AlMg (No. 123) | ML-r2SCAN meta-GGA | electron-phonon resistivity at 300 K: 4.25 micro-ohm cm
BeRb<sub>2</sub>I<sub>4</sub> (No. 11) | ML-r2SCAN+rVV10 | hole effective mass: 1.37 mₑ
I41/amd WB(001) on Cmcm MgTi2O5(110) | ML-r2SCAN+rVV10 (remark: this method failed a lab check) | separation work: 1.31 J/m2
RuPd<sub>2</sub>F<sub>8</sub> (No. 12) | ML-r2SCAN meta-GGA | shear elastic modulus: 16.4 GPa
C<sub>15</sub>H<sub>10</sub>FNOS<sub>2</sub> (No. 2) | ML-r2SCAN+rVV10 | hole effective mass: 7.5 mₑ
ScCa<sub>4</sub>O<sub>4</sub>N (No. 139), (105) slab, from the bulk band edges | ML-HSE06 hybrid DFT | IP: 2.99 eV
In<sub>0.3125</sub>Ga<sub>0.6875</sub>As<sub>0.5625</sub>Sb<sub>0.4375</sub>/InAlAs (In fraction 0.6875) heterostructure, strained to In<sub>0.4375</sub>Ga<sub>0.5625</sub>As (001) | ML-HSE06 with spin–orbit coupling (remark: this method failed a lab check) | valence-band edge of In<sub>0.3125</sub>Ga<sub>0.6875</sub>As<sub>0.5625</sub>Sb<sub>0.4375</sub> above that of In<sub>0.6875</sub>Al<sub>0.3125</sub>As: 0.59 eV
amorphous Fe67B16Ta17 | ML-r2SCAN meta-GGA (remark: a learned potential made the glass) | ΔE<sub>f</sub>: 0.05 eV per atom